Machine-learning estimates, not calculations

Q: What does ML-estimated HSE06 give for Fe on Ga's site next to Lu on Ga's site in β-Ga2O3?
A: The binding energy at E_F = mid-gap is 0.05 eV.

Task: estimate the ML-HSE06 result for the Be_C-Sc_Si complex in 4H-SiC.
Answer: binding energy of the -2 complex -0.08 eV

Q: What does surrogate HSE06 give for the 1NN complex of Sr on the Ti sublattice with one Be atom in place of a host Ti atom in anatase TiO2?
A: The binding energy evaluated at mid-gap is 0.43 eV.

Task: estimate the estimated HSE06 result for Li on Be's site next to Zr on Be's site in wurtzite BeO [P63mc].
Answer: binding energy (Fermi level at the valence band's top) 0.36 eV

Q: What does ML-estimated HSE06 give for an interstitial O atom directly beside C substituting for O in bixbyite In2O3 [Ia-3]?
A: The charge-neutral pair binding energy is 3.83 eV.

Task: estimate the estimated HSE06 result for interstitial Ni adjacent to the Y_Ga substitutional defect in wurtzite GaN [P63mc].
Answer: complex binding energy for total charge 0 0.21 eV

Q: What does ML-predicted HSE06 give for Cu replacing a La atom paired with Te replacing an O atom in hexagonal La2O3?
A: The binding energy (positive if they attract) (Cu_La(-2) + Te_O(-2) → Cu_La–Te_O(-4)) is 1.58 eV.

Task: estimate the surrogate HSE06 result for interstitial N beside interstitial Cu in diamond cubic Si [Fd-3m].
Answer: binding energy of the 0 complex 1.48 eV